Predictions of a model fitted to DFT for known or invented materials

ML-HSE06+SOC run on MgSe1−xTex (x = 0.0625)/AlxGa1−xAs (x = 0.6875), coherently strained to (110)-oriented InP (remark: this method failed a lab check) finished: hole barrier from the first layer into the second = -1.46 eV
ML-HSE06 run on SrZr4O8 in P-1 finished: predicted band gap = 1.09 eV
ML-r2SCAN run on Ba3Mg2Sr2Zn4 in P-3m1 finished: plasma frequency = 2.63 eV
ML-r2SCAN+rVV10 run on amorphous Fe70Bi21Ga9 oxide (remark: a learned potential made the glass) finished: Young's modulus = 78 GPa
ML-r2SCAN+rVV10 run on ordered Cd0.2Zn0.8S (121) surface in I-4 finished: ionization energy = 6.34 eV
ML-r2SCAN+rVV10 run on P63/mmc NiSb(0001) on I4/mmm CaO2(001) (remark: this method failed a lab check) finished: work of separation = 3.72 J/m²
ML-r2SCAN run on NbPd2Ge3 in Pmc2_1 finished: bulk modulus = 146 GPa
ML-r2SCAN run on Zr2Fe3Si (10-10) surface in P6_3/mmc finished: surface energy = 2.44 J/m²
ML-r2SCAN run on Dy2Co3Si5 in Ibam finished: bulk modulus = 152 GPa
ML-r2SCAN run on ScCoB2SbPt in Pm-3m finished: plasma frequency = 3.65 eV
ML-r2SCAN, quasi-harmonic to first order run on ScGaCO in P6_3mc finished: mean linear thermal expansion at 300 K by r2SCAN = 6.7 10⁻⁶/K
ML-r2SCAN+rVV10 run on Fm-3m Li3Sb(111) on I222 Ag2BaSnS4(001) (remark: this method failed a lab check) finished: work of separation = 0.73 J/m²
ML-r2SCAN+rVV10 with HSE06 band edges run on Ir(111) on CaO(110) (rock salt structure) finished: electron barrier = 2.60 eV
ML-r2SCAN+rVV10 run on Li4CaCr3O12 (100) surface in I-4 finished: ionization energy = 7.55 eV
ML-HSE06 on a learned potential's paths run on Dy2CuPb4O12 in P-1, V_Cu migration, ion charge: 2, path: the easiest finished: migration barrier = 1.90 eV
ML-r2SCAN run on Eu6B4Pt13Au13 in P6/mmm finished: plasma frequency = 2.81 eV
ML-HSE06+SOC run on CdS/In0.5625Al0.4375As0.9375P0.0625, coherently strained to (001)-oriented InP (remark: this method failed a lab check) finished: electron barrier from the first layer into the second = 0.44 eV
ML-r2SCAN+rVV10 run on Ru(0001)–GaTe monolayer interface finished: unrelaxed work of separation = 1.37 J/m²
ML-r2SCAN+rVV10 run on amorphous Ge13Sb9Se78 (remark: a learned potential made the glass) finished: density = 4.43 g/cm³
ML-r2SCAN+rVV10 run on ordered Mg0.25Hg0.5Zn0.25S in I-42m finished: hole mass = 0.93 m_e
ML-r2SCAN run on GePt3Zn2 in Cmmm finished: plasma frequency = 6.11 eV
ML-r2SCAN with HSE06 band edges run on Ta5B6–4H-SiC(000-1) interface (remark: this method failed a lab check) finished: electron barrier = 1.03 eV
ML-r2SCAN run on Y2PtAl3 in R-3m finished: phonon-limited resistivity at 300 K = 25.1 μΩ cm
an ML model of the study of adsorption in HSE06+D4 (starting from r2SCAN's structures) run on Mn4Fe3PdP4 (100) surface in Pm finished: adsorption energy of S by HSE06+D4 = -1.77 eV